Estimates for ideal, clean interfaces

## SrTiO3(110) on top of ZnF2(100)
estimated r2SCAN+rVV10 results
ideal work of separation: 1.99 J m-2